These calculated values have been blurred a little, so none is exact

At the approximate HSE06 level, the complex formed by a W-for-Hf substitution and a Mg-for-Hf substitution in Hf1 O4 Zr1 (space group Pc) (ordered alloy) (remark: the host may rearrange around Mg_Hf–W_Hf(+2)) shows an ε(+2/+1) − Ev of 0.57 eV.